ML-r2SCAN+rVV10 gives Pnnm CaBr2(010) on Cmcm InPO4(112) a shortest interatomic distance across the interface of 2.3 Å.

ML-r2SCAN+rVV10 gives a perovskite Ti$_3$AlN(100)/zircon-type hafnium silicate (110) junction a shortest interatomic distance across the interface of 2.0 Å.